ML-r²SCAN gives Eu<sub>2</sub>GeBi<sub>2</sub>O<sub>8</sub>(110) (space group Pbcn) a surface energy of 0.78 J/m².
ML-r²SCAN predicts that LiSrGe<sub>2</sub>(100) (space group P4/nmm) has a surface energy of 0.71 J/m².
ML-r²SCAN predicts that K<sub>2</sub>BeS<sub>2</sub>(130) (space group Ibam) has a surface energy of 0.29 J/m².
ML-r²SCAN+rVV10 gives K<sub>2</sub>Rb<sub>4</sub>Sn<sub>3</sub>Hg<sub>3</sub>S<sub>12</sub>(100) (space group P1) a surface energy of 0.31 J/m².
ML-r²SCAN predicts that ordered Sr<sub>0.5</sub>Ca<sub>1.5</sub>BiOsO<sub>6</sub>(010) (space group Pccm) has a surface energy of 0.99 J/m².
ML-r²SCAN+rVV10 gives TiAu(010) (space group Cmcm) a surface energy of 1.81 J/m².
ML-r²SCAN+rVV10 predicts that the (001) surface of Y6Ir2TeSe3 (space group C2/m) has a surface energy of 0.99 J/m².
ML-r²SCAN predicts that the (001) surface of HfCuAl (space group I4/mmm) has a surface energy of 1.92 J/m².